Estimates for ideal, clean interfaces

1. Pnma tin selenide (100) grown on R-3m copper gallium oxide (01-12): surrogate r²SCAN+rVV10 work per unit area to separate the interface into two free surfaces 0.51 J/m2
2. Pnma hafnium monosilicide (210) grown on Pm-3m HoMg(100): surrogate r²SCAN+rVV10 work per unit area to separate the interface into two free surfaces 2.48 J/m2
3. I4/mmm Sr4As2O(101) on F-43m CdTe(100): surrogate r²SCAN+rVV10 work per unit area to separate the interface into two free surfaces 0.86 J/m2
4. I4/mcm Cr5B3(101) grown on Pm-3m NbRh3(110): surrogate r²SCAN+rVV10 work per unit area to separate the interface into two free surfaces 5.23 J/m2
5. calcium(111)/aluminum fluoride (11−20): surrogate r²SCAN+rVV10 (remark: this method failed a lab check: a work of adhesion's change between two substrates) reversible work per unit area to separate the interface into two free surfaces 0.89 J/m2
6. P-3m1 titanium disulfide (0001) grown on P-3m1 MgBe2N2(0001): surrogate r²SCAN+rVV10 work per unit area to separate the interface into two free surfaces 0.53 J/m2
7. Fm-3m Co2FeAl(110) grown on P63/mcm Hf5Al3N(10-10): surrogate r²SCAN+rVV10 work per unit area to separate the interface into two free surfaces 4.01 J/m2
8. I4/m Nb5Se4(100) grown on P63/mmc PtSn(10-10): surrogate r²SCAN+rVV10 work per unit area to separate the interface into two free surfaces 0.55 J/m2